# Surrogate-model predictions for known or invented materials

With ML-r²SCAN+rVV10, we obtain for P42/mnm MgF2(110) on P6322 CaTa4O11(11-22) (remark: this method failed a lab check) a work of interfacial separation of 1.02 J m⁻².

Calculations on Pb2ZrTiO6(110) [perovskite (100)] on a Ga2AsP(100) [zincblende (110)] substrate with ML-r²SCAN+rVV10 (remark: this method failed a lab check) yield a work of interfacial separation of 0.85 J m⁻².

Calculations on TiIr3(100) on a La2O2Te(101) substrate, fit 2 with ML-r²SCAN+rVV10 (remark: this method failed a lab check) yield a work of interfacial separation of 1.53 J m⁻².

With ML-r²SCAN+rVV10, we obtain for PaN(111) on a TiO2(110) (P4_2/mnm) substrate (remark: this method failed a lab check) a work of interfacial separation of 2.89 J m⁻².

Calculations on Pbcn BiVO4(010) on Fd-3m ZnGa2O4(100) with ML-r²SCAN+rVV10 (remark: this method failed a lab check) yield a work of interfacial separation of 1.87 J m⁻².

With ML-r²SCAN+rVV10, we obtain for AlP(110) on a PdBi2(0001) (P-3m1) substrate (remark: this method failed a lab check) a work of interfacial separation of 0.54 J m⁻².

With ML-r²SCAN+rVV10, we obtain for BaGeO3(001) on a BIn3(111) (Pm-3m) substrate, fit 2 (remark: this method failed a lab check) a work of interfacial separation of 0.65 J m⁻².

With ML-r²SCAN+rVV10, we obtain for I-42d AgInS2(110) on Fm-3m CaS(100) (remark: this method failed a lab check) a work of interfacial separation of 0.59 J m⁻².

With ML-r²SCAN+rVV10, we obtain for NbO(100) on a V2B3(010) substrate (remark: this method failed a lab check) a work of interfacial separation of 5.50 J m⁻².

Calculations on CaB2O4(001) on a tetragonal ZrO2(101) substrate with ML-r²SCAN+rVV10 (remark: this method failed a lab check) yield a work of interfacial separation of 0.94 J m⁻².

Calculations on P63/mmc Ho(0001) on P6/mmm TiB2(10-11) with ML-r²SCAN+rVV10 (remark: this method failed a lab check) yield a work of interfacial separation of 3.51 J m⁻².

With ML-r²SCAN+rVV10, we obtain for AuZn(111) on a SrTiO3(110) substrate (remark: this method failed a lab check) a work of interfacial separation of 1.07 J m⁻².

Calculations on CaO2(001) on a trigonal SiO2(01-11) substrate with ML-r²SCAN+rVV10 (remark: this method failed a lab check) yield a work of interfacial separation of 1.19 J m⁻².

With ML-r²SCAN+rVV10, we obtain for ThTe(110) on a LaAsTe(101) substrate (remark: this method failed a lab check) a work of interfacial separation of 1.16 J m⁻².

Calculations on LiTl(100) on a SrAu2O4(100) substrate with ML-r²SCAN+rVV10 (remark: this method failed a lab check) yield a work of interfacial separation of 4.01 J m⁻².

With ML-r²SCAN+rVV10, we obtain for FeB(001) on a Nb3Au(110) substrate (remark: this method failed a lab check) a work of interfacial separation of 5.14 J m⁻².

Calculations on TaB(010) on an Yb(100) substrate with ML-r²SCAN+rVV10 (remark: this method failed a lab check) yield a work of interfacial separation of 2.90 J m⁻².

Calculations on BaS(100) on a HfS2(0001) substrate with ML-r²SCAN+rVV10 (remark: this method failed a lab check) yield a work of interfacial separation of 0.34 J m⁻².

With ML-r²SCAN+rVV10, we obtain for NdB3O6(10-1) on a V3B2(201) substrate (remark: this method failed a lab check) a work of interfacial separation of 1.36 J m⁻².

With ML-r²SCAN+rVV10, we obtain for InGaSb2(100) [zincblende (110)] on a HgF2(110) substrate (remark: this method failed a lab check) a work of interfacial separation of 1.73 J m⁻².

Calculations on InPO4(011) on a β-W(110) substrate, fit 2 with ML-r²SCAN+rVV10 (remark: this method failed a lab check) yield a work of interfacial separation of 2.69 J m⁻².

Calculations on Zr3Si(100) on a ScPtSb(100) substrate with ML-r²SCAN+rVV10 (remark: this method failed a lab check) yield a work of interfacial separation of 2.71 J m⁻².

Calculations on Li(110) on a Cd(0001) substrate with ML-r²SCAN+rVV10 (remark: this method failed a lab check) yield a work of interfacial separation of 1.27 J m⁻².

Calculations on Bi(01-12) on a CsHgF3(110) substrate with ML-r²SCAN+rVV10 (remark: this method failed a lab check) yield a work of interfacial separation of 0.70 J m⁻².

With ML-r²SCAN+rVV10, we obtain for K3As(0001) on a Ta3N5(001) substrate (remark: this method failed a lab check) a work of interfacial separation of 1.18 J m⁻².

Calculations on Ti(10-10) on a Mg(0001) substrate with ML-r²SCAN+rVV10 (remark: this method failed a lab check) yield a work of interfacial separation of 2.44 J m⁻².

With ML-r²SCAN+rVV10, we obtain for Pt(110) on a tetragonal YSi2(103) substrate, fit 4 (remark: this method failed a lab check) a work of interfacial separation of 4.70 J m⁻².

Calculations on AgInSe2(101) on an AgInS2(103) substrate with ML-r²SCAN+rVV10 (remark: this method failed a lab check) yield a work of interfacial separation of 0.98 J m⁻².

With ML-r²SCAN+rVV10, we obtain for P21/m ZrSe3(001) on P-3m1 Er2O2Se(0001) (remark: this method failed a lab check) a work of interfacial separation of 0.42 J m⁻².

Calculations on CuAlSe2(110) on a Cu2HgSiS4(010) substrate with ML-r²SCAN+rVV10 (remark: this method failed a lab check) yield a work of interfacial separation of 0.51 J m⁻².

Calculations on I4/mmm Sr4P2O(101) on Pm-3m BaSnO3(100) with ML-r²SCAN+rVV10 (remark: this method failed a lab check) yield a work of interfacial separation of 2.16 J m⁻².

Calculations on P21/m In6S7(001) on R-3m MgB9N(10-11), fit 2 with ML-r²SCAN+rVV10 (remark: this method failed a lab check) yield a work of interfacial separation of 1.79 J m⁻².